Surrogate-model predictions for possibly hypothetical materials.

[ML-DFT (r2SCAN)] Co5Cu (C2/m): degree of transport spin polarisation = 63 %
[ML-DFT (r2SCAN)] Hf2B2C (P63/mmc): DOS at EF = 0.110 per eV per atom
[ML-r²SCAN+U] ferrous phosphate (P2_1/c), at T = 300 K: κ_lat (c axis) = 4.3 W m⁻¹ K⁻¹
[ML-DFT (r2SCAN)] Sr2Mg11O13 (C2/m), at 300 K: median velocity of the phonons responsible for heat conduction = 4.13 km/s
[ML-r²SCAN+U] Mn2BGaO6 (P1), at T = 300 K: frequency at 50% cumulative lattice thermal conductivity = 85.5 cm-1
[ML-r²SCAN+U+rVV10] Mn3PtSe8 (Fddd): estimated fundamental gap including spin–orbit effects = 0.02 eV
[ML-DFT (r2SCAN)] Sr2Mg17 (R-3m): L* (CIELAB colour) = 92.5
[ML-DFT (r2SCAN)] Pb(SH)Cl (C2/m): r2SCAN gap without SOC = 2.63 eV